| crystal | symmetry | method | estimated minimum direct band gap [eV] |
|---|---|---|---|
| Gd2Ti4O11 | C2/c | ML-HSE | 4.93 |